crystal  symmetry  case  functional  remark  result
Zn₂SiO₄  Pnma  N_O  ML-r²SCAN with HSE06 band edges  further charges may be stable  (-/0) CTL above the VBM 3.13 eV
Zn/F-terminated diamond (111) stack  -  -  ML-r²SCAN with HSE06 band edges  this method failed a lab check  electron injection barrier 0.72 eV